formula & symmetry & theory & result \\
\hline
NiIn$_{2}$Sn$_{2}$ & Cmcm & ML-r²SCAN & Drude plasma energy ħΩ_p 5.50 eV \\
ordered Hf$_{0.5}$Zr$_{0.5}$TiSn & R3m & ML-r²SCAN & Drude plasma energy ħΩ_p 2.26 eV \\
La$_{12}$FeNi$_{3}$Ir$_{4}$ & P$\bar{4}$2m & ML-r²SCAN & Drude plasma energy ħΩ_p 2.01 eV \\
CuAg$_{4}$Au$_{4}$ & I4/mmm & ML-r²SCAN & Drude plasma energy ħΩ_p 7.73 eV \\
La$_{2}$Rh$_{3}$Ge$_{4}$ & Fmmm & ML-r²SCAN & Drude plasma energy ħΩ_p 2.98 eV \\
Mg$_{9}$Ti$_{9}$N$_{4}$O$_{4}$ & R$\bar{3}$m & ML-r²SCAN & Drude plasma energy ħΩ_p 2.46 eV \\
CrNb$_{2}$Se$_{6}$ & P$\bar{1}$ & ML-r²SCAN+rVV10 & Drude plasma energy ħΩ_p 1.48 eV \\
ThMn2GeP & I4mm & ML-r²SCAN & Drude plasma energy ħΩ_p 2.07 eV \\
Sc$_{4}$AgAl$_{3}$ & I4/mmm & ML-r²SCAN & Drude plasma energy ħΩ_p 2.94 eV \\
Zr2MnGa16Sn3 & P42/mmc & ML-r²SCAN & Drude plasma energy ħΩ_p 4.12 eV \\
LaYCo$_{3}$ & Cmcm & ML-r²SCAN & Drude plasma energy ħΩ_p 1.80 eV \\
WMn$_{2}$B & Cmcm & ML-r²SCAN & Drude plasma frequency calculated with r2SCAN 2.74 eV \\
Sr2PdZn4Sn3 & P-4m2 & ML-r²SCAN & Drude plasma energy ħΩ_p 4.22 eV \\
Ti$_{3}$Nb$_{8}$SiGe$_{6}$ & P$\bar{6}$m2 & ML-r²SCAN & Drude plasma energy ħΩ_p 2.14 eV \\
SrCo$_{2}$Zn$_{9}$ & I4$_{1}$/amd & ML-r²SCAN & Drude plasma energy ħΩ_p 2.52 eV \\
Cu$_{3}$Ni & Pm$\bar{3}$m & ML-r²SCAN & Drude plasma energy ħΩ_p 6.54 eV \\
ScTi5NbCo5 & Pm-3m & ML-r²SCAN & Drude plasma energy ħΩ_p 3.64 eV \\
MoAl4C3 & Cmmm & ML-r²SCAN & Drude plasma energy ħΩ_p 2.96 eV \\
CsNi$_{2}$P$_{2}$ & I4/mmm & ML-r²SCAN & Drude plasma energy ħΩ_p 4.33 eV \\
HfSc$_{3}$Pt & P2$_{1}$/m & ML-r²SCAN & Drude plasma energy ħΩ_p 1.96 eV \\
Dy$_{3}$U$_{2}$Ru$_{4}$ & C2/m & ML-r²SCAN & Drude plasma energy ħΩ_p 2.30 eV \\
Ta4Mo3Ga & P4/mmm & ML-r²SCAN & Drude plasma energy ħΩ_p 4.17 eV \\
Pd2Ir2Ga3 & C2/m & ML-r²SCAN & Drude plasma energy ħΩ_p 4.85 eV \\
CoNi$_{4}$Sb$_{4}$Te & P3m1 & ML-r²SCAN & Drude plasma energy ħΩ_p 4.31 eV \\
Zr$_{2}$Ta$_{5}$GaAs$_{2}$O$_{2}$ & P4/mmm & ML-r²SCAN & Drude plasma energy ħΩ_p 3.98 eV \\
MgBZnIn & F$\bar{4}$3m & ML-r²SCAN & Drude plasma energy ħΩ_p 7.32 eV \\
MgSc$_{3}$Al$_{6}$VZn$_{3}$In$_{2}$ & P$\bar{6}$2m & ML-r²SCAN & Drude plasma energy ħΩ_p 2.50 eV \\
Sc$_{4}$AsTe$_{2}$S & P2/m & ML-r²SCAN+rVV10 & Drude plasma energy ħΩ_p 3.10 eV \\
MgCoAs & Pnma & ML-r²SCAN & Drude plasma energy ħΩ_p 2.42 eV \\
Hf3FeCo8 & R3m & ML-r²SCAN & Drude plasma energy ħΩ_p 2.79 eV \\
CaCu$_{2}$Zn$_{2}$ & I4/mmm & ML-r²SCAN & Drude plasma energy ħΩ_p 6.76 eV \\
Ti$_{3}$Rh$_{2}$Au$_{2}$ & I4/mmm & ML-r²SCAN & Drude plasma energy ħΩ_p 3.33 eV \\